A fitted model's guesses (not first-principles results):

## W alloyed with Ba (T = 600 K)
ML-DFT-r2SCAN results
ΔG$_{seg}$ (bulk → GB): -3.08 eV

## H-doped hcp-Co at 700 K
ML-DFT-r2SCAN results
ΔG$_{seg}$ (bulk → GB): -0.17 eV

## Co alloyed with In (T = 650 K)
ML-DFT-r2SCAN results
ΔG$_{seg}$ (bulk → GB): -0.68 eV

## Pt alloyed with Co (T = 550 K)
ML-DFT-r2SCAN results
ΔG$_{seg}$ (bulk → GB): 0.04 eV

## Cu alloyed with Y (T = 650 K)
ML-DFT-r2SCAN results
ΔG$_{seg}$ (bulk → GB): -1.43 eV

## Cu alloyed with Cr (T = 750 K)
ML-DFT-r2SCAN results
ΔG$_{seg}$ (bulk → GB): -0.30 eV

## Cu alloyed with In (T = 900 K)
ML-DFT-r2SCAN results
ΔG$_{seg}$ (bulk → GB): -0.54 eV

## Al alloyed with F (T = 400 K)
ML-DFT-r2SCAN results
ΔG$_{seg}$ (bulk → GB): -0.79 eV

## N in Al at 500 K
ML-DFT-r2SCAN results
ΔG$_{seg}$ (bulk → GB): -0.37 eV

## Al alloyed with N (T = 900 K)
ML-DFT-r2SCAN results
ΔG$_{seg}$ (bulk → GB): -0.31 eV

## Cu alloyed with Mn (T = 850 K)
ML-DFT-r2SCAN results
ΔG$_{seg}$ (bulk → GB): -0.23 eV

## Ta alloyed with I (T = 400 K)
ML-DFT-r2SCAN results
ΔG$_{seg}$ (bulk → GB): -1.27 eV

## Co alloyed with Ru (T = 500 K)
ML-DFT-r2SCAN results
ΔG$_{seg}$ (bulk → GB): -0.23 eV

## Ti alloyed with Ir (T = 750 K)
ML-DFT-r2SCAN results
ΔG$_{seg}$ (bulk → GB): -0.53 eV

## V in Mo at 600 K
ML-DFT-r2SCAN results
ΔG$_{seg}$ (bulk → GB): -0.02 eV

## Rh alloyed with Co (T = 700 K)
ML-DFT-r2SCAN results
ΔG$_{seg}$ (bulk → GB): -0.18 eV

## Ag alloyed with Y (T = 750 K)
ML-DFT-r2SCAN results
ΔG$_{seg}$ (bulk → GB): -0.38 eV

## Li in Cu at 500 K
ML-DFT-r2SCAN results
ΔG$_{seg}$ (bulk → GB): -0.25 eV

## Cu alloyed with Li (T = 900 K)
ML-DFT-r2SCAN results
ΔG$_{seg}$ (bulk → GB): -0.23 eV

## Cu alloyed with F (T = 450 K)
ML-DFT-r2SCAN results
ΔG$_{seg}$ (bulk → GB): -0.99 eV

## Fe in Pt at 900 K
ML-DFT-r2SCAN results
ΔG$_{seg}$ (bulk → GB): 0.09 eV

## Cu alloyed with Bi (T = 900 K)
ML-DFT-r2SCAN results
ΔG$_{seg}$ (bulk → GB): -1.00 eV

## Mo in Rh at 600 K
ML-DFT-r2SCAN results
ΔG$_{seg}$ (bulk → GB): -0.16 eV

## C in W at 450 K
ML-DFT-r2SCAN results
ΔG$_{seg}$ (bulk → GB): -2.85 eV

## Rh alloyed with Pt (T = 800 K)
ML-DFT-r2SCAN results
ΔG$_{seg}$ (bulk → GB): -0.22 eV

## Ba in Ti at 450 K
ML-DFT-r2SCAN results
ΔG$_{seg}$ (bulk → GB): -0.65 eV

## Ag alloyed with F (T = 550 K)
ML-DFT-r2SCAN results
ΔG$_{seg}$ (bulk → GB): -0.62 eV

## Cu alloyed with Sr (T = 850 K)
ML-DFT-r2SCAN results
ΔG$_{seg}$ (bulk → GB): -1.93 eV

## Cu alloyed with Ca (T = 750 K)
ML-DFT-r2SCAN results
ΔG$_{seg}$ (bulk → GB): -1.34 eV

## Mg in Ag at 850 K
ML-DFT-r2SCAN results
ΔG$_{seg}$ (bulk → GB): -0.13 eV

## Tl in Mo at 700 K
ML-DFT-r2SCAN results
ΔG$_{seg}$ (bulk → GB): -1.34 eV

## Ta alloyed with Tl (T = 450 K)
ML-DFT-r2SCAN results
ΔG$_{seg}$ (bulk → GB): -0.55 eV